Estimates, from a fitted model

# ML-estimated dielectric constant; ML-estimated mean atomic volume [Å³ per atom]; ML-estimated enthalpy of formation ΔH_f [eV per atom]; ML-estimated thermal conductivity k [W m⁻¹ K⁻¹]
cobalt trichloride: 5.4, 21.5, -0.9, 1.89
Bi0.17Y0.83VO4: 15, 13.56, -3.0, 4.52
LiO$_{4}$Si$_{0.98}$Ge$_{0.02}$Y: 9, 11.64, -3.4, 3.79
BaPH$_{3}$O$_{4}$: 6.8, 12.53, -2.0, 1.79
Na$_{15}$In$_{3}$H$_{2}$O$_{13}$: 9, 13.98, -1.6, 2.77
Al$_{3}$V$_{2}$CuBiO$_{12}$: 12, 11.96, -2.5, 2.32
CaTi$_{4}$Ni$_{3}$S$_{12}$: 33, 17.37, -1.2, 1.45
CaTiAgNbO6: 90, 12.04, -2.8, 1.22
Ba$_{2}$TbNb$_{0.4}$Ta$_{0.6}$Ce$_{0.018}$O$_{6.04}$ (Fm$\bar{3}$m): 39, 15.29, -3.4, 2.22
Tb$_{3}$AlTe$_{2}$O$_{10}$: 14, 13.93, -2.9, 1.38
CaNdGaO$_{4}$ (I4/mmm): 19, 12.71, -3.2, 3.55
CaZrSi$_{3}$O$_{9}$: 8, 12.88, -3.4, 3.30
Cs0.83Fe1.72Se1.92S0.08: 11, 26.3, -0.75, 1.09
Li$_{3}$InGd$_{2}$O$_{6}$ (P$\bar{1}$): 16, 11.97, -2.8, 2.33
K2SmF4.85Cl0.15: 7.3, 17.56, -3.7, 1.41
Sr$_{4}$NdB$_{3}$O$_{10}$: 11, 13.95, -3.2, 1.42
Sm$_{3}$Sc$_{2}$Ga$_{3}$O$_{12}$: 15, 12.72, -3.3, 4.22
Li$_{2}$NdB$_{3}$S$_{2}$O$_{13}$: 6.8, 11.15, -2.5, 2.30
CaW$_{0.95}$S$_{0.05}$O$_{4}$: 10, 12.93, -2.8, 3.21
K0.99Na0.01AlSiO4: 6.1, 14.38, -3.1, 2.77
Ba$_{3}$H$_{2}$C$_{4}$O$_{11}$: 7.1, 13.25, -2.1, 1.81
YMg$_{4}$B$_{3}$O$_{10}$ (Cm): 9, 10.17, -3.1, 3.60
V$_{0.03}$W$_{0.97}$F$_{6}$: 5.2, 14.50, -2.7, 1.55
CaY$_{3}$Zn$_{2}$Sb$_{3}$P$_{2}$: 21, 24.7, -1.1, 1.34